ML-r2SCAN+rVV10 with HSE06 band edges predicts that BiOBr monolayer in contact with Ta(110) (remark: this method failed a lab check) has a Φ_Bn of -0.63 eV.